Estimates, from a fitted model

# ML-estimated Debye temperature [K]; ML-estimated elastic modulus [GPa]
Mo0.9Fe0.1Te2: 200, 65
Mn<sub>2.15</sub>Ir<sub>5</sub>B<sub>1.8</sub>Si<sub>0.2</sub>: 300, 275
intermetallic Ta<sub>0.83</sub>Zr<sub>0.17</sub>: 240, 148
Pd13As24: 320, 152
B<sub>2</sub>CRh<sub>2</sub>Y: 390, 160
Sr2CuTe0.79W0.21O6: 400, 145
intermetallic TmPtGa: 220, 103
manganese iridium rhodium boride (Mn<sub>2.15</sub>Ir<sub>4.95</sub>Rh<sub>0.05</sub>B<sub>2</sub>): 300, 271